In place of calculations or measurements, all entries below give a machine-learned model's estimate of what the named method would yield. Some random noise has been added.

As for Al on Ge's site next to interstitial Al in diamond-cubic Ge (Fd-3m), the binding energy of the complex (neutral pair from neutral constituents, positive means attraction) with ML-estimated HSE06 comes out at 1.1 eV.
For Ga(010) deposited over C at 9.6 atoms per nm² on Sr-terminated SrVO3(001) (remark: this method has passed no lab check, and failed one on pairs that react), the relaxed separation work (lower of the values for leaving the impurity on the film or on the substrate) at the ML-estimated r2SCAN+rVV10 level of theory is about 0.8 J/m2.
As for a film of Al(001) on C54-type TiSi2(111) with 10.4 atoms/nm² of P at the interface (remark: this method has passed no lab check, and failed one on pairs that react), the relaxed interfacial work of separation with ML-estimated r2SCAN+rVV10 comes out at 1.3 J/m2.
Evaluating the complex binding energy (neutral defects, positive means attraction) for the O-C pair (O_Ge–C_i) in diamond-cubic Ge (Fd-3m, cubic) with ML-estimated HSE06 gives 2.8 eV.
For substitutional Si on the O site complexed with an interstitial Cu atom (Si(O)–Cu(i)) in A-lanthanum oxide, ML-estimated HSE06 gives the E_bind for neutral pair from neutral constituents (isolated defects minus complex) as 3.2 eV.
